Compound; Method; Remark; Static relative permittivity
amorphous As₀.₃₁Te₀.₄₁Se₀.₂₈; ML-r2SCAN meta-GGA; a learned potential made the glass; 20.3